Pd2Sc3Sn4 (P-1) was studied in ML-DFT (r2SCAN), where its predicted E_gap equals 0.00 eV.
Within ML-DFT (r2SCAN), CrGa6La2 (Fm-3m) is found to have a formation energy of -0.58 eV/atom.
a β-AlGaO3/β-(AlxGa1−x)2O3 (x = 0.75) heterostructure on a (−201) β-AlIn0.25Ga0.75O3 substrate was studied in an ML model of a dielectric-dependent hybrid + SOC (remark: this method failed a lab check), where its conduction band discontinuity ΔEc (positive if higher in β-Al1.5Ga0.5O3) equals 0.38 eV.
I4/mcm Mo5Si3(100) on Fm-3m CaS(100) was studied in ML-r2SCAN+rVV10 (remark: this method failed a lab check), where its work of separation per unit area equals 1.38 J/m2.
Within ML-DFT (r2SCAN), U3Ta3Ti8Bi6C2 (P63/mmc) is found to have a modulus of rigidity (G) of 58 GPa.
Within ML-r2SCAN+rVV10 with HSE06 band edges, platinum(001) on top of tungsten trioxide (001) is found to have a barrier height ΦBn of 0.34 eV.
Within ML-r2SCAN with HSE06's shift, amorphous lead niobium oxide (Nb/(Pb+Nb) = 0.39) (remark: a learned potential made the glass; this method failed a lab check) is found to have a predicted Tauc gap energy ET of 3.54 eV.
the ruthenium aluminide (100)/rhombohedral lanthanum(01-12) interface was studied in ML-r2SCAN+rVV10 (remark: this method failed a lab check), where its work of separation per unit area equals 4.32 J/m2.
Within ML-DFT (r2SCAN), Co3Th2 (Immm) is found to have a bare plasma frequency ωpl of 2.88 eV.
Within ML-r2SCAN with HSE06 band edges, the cobalt monosilicide/SiGe(001) contact (remark: this method failed a lab check) is found to have a barrier height ΦBn of 0.76 eV.
Within ML-DFT (r2SCAN), the barium/AlGaAs2(110) contact is found to have an interfacial energy γ of -1.78 J/m2.
Within ML-hybrid DFT (HSE06), S_Zn in Mg3S4Zn (P-43m) (remark: further charges may be stable) is found to have a (0/-1) thermodynamic transition level above the valence band edge of 2.33 eV.
Within ML-r2SCAN+rVV10 with HSE06 band edges, a SrN2O6(110)/Cu2HgGeS4(001) junction is found to have a valence band discontinuity ΔEv (positive if higher in SrN2O6) of -4.17 eV.
KBiS2 (potassium bismuth sulfide) (C2/m) was studied in ML-r2SCAN and r2SCAN+rVV10, where its electronic part of the relative permittivity (εel) equals 7.01.
Within ML-HSE06 + SOC, an In0.125Al0.3125Ga0.5625N/aluminum nitride heterostructure on a (10−10) GaN substrate (remark: this method failed a lab check) is found to have a valence band discontinuity ΔEv (positive if higher in In0.125Al0.3125Ga0.5625N) of 0.53 eV.
Al6Ca4LiNbPt8 (P-4m2) was studied in ML-DFT (r2SCAN), where its B0 equals 111 GPa.
Mg2CaMoO6 (P-3) was studied in ML-GW (G₀W₀@r2SCAN), where its predicted E_gap equals 4.60 eV.
Within ML-r2SCAN+rVV10, amorphous strontium oxide (remark: a learned potential made the glass) is found to have a formation energy relative to the pure elements of -2.80 eV/atom.
Al27Fe2In4 (P1) was studied in ML-DFT (r2SCAN), where its formation energy equals 0.02 eV/atom.
R-3m Ba3Nb2O8(01-12) on P42/mnm NiF2(100), fit 2 was studied in ML-r2SCAN+rVV10 with HSE06 band edges, where its valence band discontinuity ΔEv (positive if higher in Ba3Nb2O8) equals 0.89 eV.
Within an ML model of the study of a defect (r2SCAN, against HSE06's band edges), P_O in AlBe4CuO6 (P63/mmc) (remark: further charges may be stable) is found to have a defect formation energy (DFE) with EF at the center of the band gap, under defect-favoring growth conditions of 7.34 eV.
Within ML-DFT (r2SCAN), the (100) surface of BaAuRe3 (I4mm) is found to have a r²SCAN adsorption energy of H of -0.76 eV.
the Co2MnSi(110)/cubic gallium nitride (110) interface was studied in ML-r2SCAN+rVV10 (remark: this method failed a lab check), where its work of separation per unit area equals 2.26 J/m2.
Within ML-DFT (r2SCAN), BaLaPt8Si2 (Amm2) is found to have a formation energy of -0.92 eV/atom.